At the ML-r2SCAN+rVV10 level, amorphous Sb86Ti14 oxide (remark: a learned potential made the glass) shows a ΔE_f of -1.65 eV/atom.
According to ML-r2SCAN+rVV10, amorphous Si82La13Mn5 oxynitride with 10% N (remark: a learned potential made the glass) has a ΔE_f of -2.83 eV/atom.
At the ML-r2SCAN+rVV10 level, glassy silicon zirconium lanthanum oxide (Zr/(Si+Zr+La) = 0.42, La/(Si+Zr+La) = 0.1) (remark: a learned potential made the glass) shows a ΔE_f of -3.32 eV/atom.
According to ML-r2SCAN+rVV10, glassy Ge–Te–S (11 at.% Ge, 14 at.% Te and 75 at.% S) (remark: a learned potential made the glass) has a ΔE_f of 0.00 eV/atom.